# Output of a DFT surrogate for known or invented materials (not first-principles results)

crystal, symmetry, case, theory, result
Mg₃Pt, "P6₃/mmc, no. 194", -, ML-r²SCAN, imaginary part of the dielectric constant at a wavelength of 633 nm 12
Hf₂MgPt₉, "P4/mmm, no. 123", -, ML-r²SCAN, ε_1 at 633 nm 18
InSeSi, "R3̄m, no. 166", at 300 kelvin, ML-r2SCAN+rVV10, lattice thermal diffusivity 12 mm²/s
CaCo₂FeO₅, "Pbam, no. 55", -, ML-r2SCAN+U shifted to the HSE06 gap, ideal solar conversion efficiency of a 0.5 micron thick PV cell without phonon-assisted absorption 12 %
GeMnTi₆, "P2/m, no. 10", -, ML-r²SCAN, R at λ = 450 nm 53 %
Eu₄K₃O₈Rb, "R3̄m, no. 166", -, ML-HSE06, below-bandgap Fresnel reflectance 0.09
CdRb₂Sn, "Cmcm, no. 63", -, ML-r²SCAN, m_h* along c 1.2 m_e
CaO₄Te, "Pbcn, no. 60", -, ML-r²SCAN, phonon free energy F_ph(298 K) 46 meV/atom